# Properties predicted by machine learning for real and hypothetical materials

With ML-r2SCAN, we obtain for RbCuCdSeTe4 (I-4) an estimated electronic band gap of 0.55 eV.
With ML-r2SCAN, we obtain for orthorhombic Eu$_2$Co$_5$P$_6$Rh$_5$ (Fmmm) a ΔE$_f$ of -0.81 eV atom⁻¹.
Calculations on tetragonal Ag$_2$BeSnS$_4$ (I$\bar{4}$2m) with ML-HSE06+D3 yield an estimated electronic band gap of 1.44 eV.
With an ML model of a learned potential, we obtain for a-As$_{31}$Te$_{23}$Ga$_{21}$S$_{17}$Sb$_8$ a mass density of 4.82 g/cc.